Estimates, from a fitted model

Columns: ML-estimated E_g [eV]; ML-estimated formation enthalpy [eV atom⁻¹]; ML-estimated melting point [K]
CsGdO2 (R-3m, rhombohedral) is 4.39 -2.91 1906
B10N2.7C0.3Cl5 is 3.23 -0.71 963
SnSiTe3 is 0.73 -0.23 840
Hg0.08Cd0.92O is 2.31 -1.26 1464
Hg0.95Cd0.05S is 1.38 -0.28 940
Ge0.1Pb0.9Se0.55S0.45 is 0.39 -0.48 1140
ZnBi3.7In0.3Mg2S9 is 1.53 -0.72 1149
Cu0.59Ga0.5692In0.0057Ge0.42Te2 is 0.74 -0.27 943
Cs2SnCl5.7Br0.3 is 4.37 -1.79 793
Li1.6Tl0.4ZnSnS4 is 2.49 -0.95 1072
Nd2Hf2Se2O5 is 2.57 -3.35 2262
Na0.735K0.015CoO2 is 1.19 -1.48 1401
LaSm3CrO9 is 2.20 -3.31 1937
Dy3Si2S8I is 2.77 -1.61 1487
KAlSe2 is 3.54 -1.35 1118
Eu(AlS2)2 is 2.98 -1.76 1583